Co₅Mn₄Nd₂Si₅ (R3) by ML-DFT (r2SCAN) => plasma frequency 1.43 eV
Ca2AmO4 (Pbam) by ML-DFT (r2SCAN) => mean electron mass 7.4 electron masses
NbAu₂(10-10) [P6/mmm] contact on SmSI(0001) [R-3m] by ML-r²SCAN+rVV10 with HSE06 band edges (remark: this method failed a lab check; 4f levels left out) => electron barrier 0.42 eV
LiBaGaN2 (P21/c) by ML-r²SCANh => static permittivity 21.0